Estimated by a model fitted to DFT

HfIr₃(111)/MoSe₂(0001) by ML-estimated r2SCAN+rVV10 (remark: this method failed a lab check: work of separation) => ideal work of separation 1.78 J/m2
F-43m ZnS(110) on F-43m BAs(110) by ML-estimated r2SCAN+rVV10 => ideal work of separation 0.76 J/m2
I4/mmm TaNi2(001) on C2/c Li3TaO4(001) by ML-estimated r2SCAN+rVV10 (remark: this method failed a lab check: work of separation) => ideal work of separation 1.95 J/m2
fcc Co(111)/Cu₂ZnGeS₄(110) by ML-estimated r2SCAN+rVV10 (remark: this method failed a lab check: work of separation) => ideal work of separation 1.34 J/m2